Estimates for ideal, clean interfaces

According to surrogate r2SCAN+rVV10, P-3m1 Mg3Nb6O11(11-20) on R-3c InF3(10-14) has an interfacial work of separation of 2.44 J m-2.
According to surrogate r2SCAN+rVV10, a film of orthorhombic gallium(001) on hexagonal magnesium(0001) has an interfacial work of separation of 1.36 J m-2.
According to surrogate r2SCAN+rVV10, Fd-3m Si(100) on R-3m Ca2PI(10-14) has an interfacial work of separation of 1.09 J m-2.
According to surrogate r2SCAN+rVV10, a film of hexagonal Ti₂GaC(0001) on cubic barium oxide (100) (remark: this method failed a lab check: work of separation) has an interfacial work of separation of 1.51 J m-2.